Li3Zr5ZnGa (P4/mmm)
functional: ML-PBEsol with spin–orbit coupling
room-temperature resistivity: 68 μΩ cm

Rh(111) on a CaMoO4(001) substrate
functional: ML-r2SCAN+rVV10 with HSE06 band edges
Schottky barrier height for electrons: 0.95 eV

Ba0.9Sc0.1O1.05–Si interface
functional: ML-r2SCAN with hybrid band edges
remark: a learned potential made the glass; this method failed a lab check
conduction band offset (Ba0.9Sc0.1O1.05 relative to Si): 0.85 eV

La3InSe6 (I41/amd)
functional: ML-r2SCAN+rVV10
predicted bandgap energy: 1.56 eV

junction between InAs0.375P0.625 and In0.875Ga0.125P, coherently strained to (001)-oriented In0.0625Ga0.9375As
functional: ML-HSE06 with spin–orbit coupling
remark: this method failed a lab check
conduction band discontinuity ΔEc (positive if higher in In0.875Ga0.125P): 0.21 eV

SiO2/HfO2 (amorphous, oxide dipole layer with Gd/Th = 50/50)
functional: ML-r²SCAN
remark: a learned potential made the glass; this method failed a lab check; the HfO2 is largely crystalline
threshold voltage shift ΔVth: -0.404 V

CuSe2 on top of Ge(100)
functional: ML-r2SCAN with HSE06 band edges
remark: this method failed a lab check
Schottky barrier height for electrons: 0.40 eV

Be6Ag6Sn3Se10S5 (P-1)
functional: ML-r2SCAN+rVV10
remark: without LO-TO splitting
top zone-centre optical mode: 620 cm-1

junction between Sr0.5Pb0.5Zr0.5Hf0.5O3 and LaAl0.5In0.5O3, coherently strained to (001)-oriented Sr0.5Pb0.5Zr0.5Hf0.5O3
functional: an ML model of a dielectric-dependent hybrid with spin–orbit coupling
remark: this method failed a lab check
valence band discontinuity ΔEv (positive if higher in Sr0.5Pb0.5Zr0.5Hf0.5O3): 0.73 eV

amorphous Fe0.47B0.23Zr0.23Si0.07
functional: ML-r²SCAN
remark: a learned potential made the glass; the modulus is about 15% above a fully relaxed glass's
modulus of elasticity in tension: 149 GPa

ScTi4Rh5 (P4/mmm)
functional: ML-r²SCAN
formation enthalpy: -0.84 eV atom⁻¹

Sr2Ir3Al9 (C2/c)
functional: ML-r²SCAN
bulk modulus B0: 111 GPa